# Predictions of a model fitted to DFT for possibly hypothetical materials (not calculations)

With ML-r2SCAN+rVV10, we obtain for HoTl(111) with a Cu$_3$Al(100) overlayer (remark: this method failed a lab check) a W$_{sep}$ of 2.3 J m-2.
Calculations on orthorhombic TiGd$_2$O$_5$ [Cmc2$_1$, No. 36] with ML-DFT-HSE06 yield an ion-clamped dielectric constant of 3.8.
With ML-DFT-r2SCAN, we obtain for trigonal Ba$_3$Ga$_3$Ge$_2$NbO$_{14}$ [P321, No. 150] (at 300 K) a lattice thermal conductivity κ$_{pure}$ of isotopically pure material of 2.8 W/(m K).
With ML-r2SCAN, quasi-harmonic to first order, we obtain for monoclinic Ca$_2$SiO$_4$ [P2$_1$/c, No. 14] an average linear CTE at 300 K (r2SCAN) of 11 ×10⁻⁶ K⁻¹.
Calculations on amorphous As62La29Ti9 oxynitride with 33% N with an ML model of a learned potential yield a ρ$_{mass}$ of 4.9 g/cm³.
With ML-r2SCAN+rVV10, we obtain for Au(100)/1L HfSe$_2$ an unrelaxed work of adhesion of 0.7 J m-2.
With ML-DFT-r2SCAN, we obtain for tetragonal Sn$_2$Be$_3$Mg$_6$O$_{11}$ [P$\bar{4}$m2, No. 115] (temperature: 300) a r2SCAN-BTE orientationally averaged lattice thermal conductivity at 300 K in the isotopically pure limit of 10 W/(m K).
With ML-G0W0 with spin-orbit coupling, we obtain for monoclinic ordered Hf$_{0.2}$Ti$_{0.8}$O$_2$ [C2/m, No. 12] an estimated bandgap energy of 4.0 eV.
With ML-DFT-r2SCAN, we obtain for Mn2PtO [C2] a B$_0$ of 134 GPa.
Calculations on trigonal NpCu$_2$Cl$_6$ [P$\bar{3}$1c, No. 163] with ML-r2SCAN+rVV10 yield a shear modulus μ of 8 GPa.
With ML-r2SCAN+rVV10, we obtain for cubic ReNa$_2$Br$_6$ [Fm$\bar{3}$m, No. 225] an estimated bandgap energy of 1.6 eV.
Calculations on Ti$_2$AlN on a ZnO(0001) substrate with ML-DFT-r2SCAN yield an interface energy of -4.7 J m-2.
With ML-r2SCAN+rVV10, we obtain for the (0001) trigonal Zn$_6$Te$_{13}$ surface [P$\bar{3}$m1, No. 164] a surface formation energy of 0.2 J m-2.
With ML-DFT-r2SCAN, we obtain for the V$_\text{S}^{×}$ defect in orthorhombic B$_2$S$_3$ [Imm2, No. 44] (S-rich) an E$_{form}$ of 2.7 eV.
Calculations on the V$_\text{Ni}^{×}$ defect in trigonal Nb$_2$NiSr$_3$O$_9$ [P$\bar{3}$m1, No. 164] (Ni-rich) with ML-r2SCAN+U yield an E$_{form}$ of 5.0 eV.
Calculations on LaBrCl3 [C2/m] with ML-r2SCAN+rVV10 yield an effective mass of electrons of 6 m_e.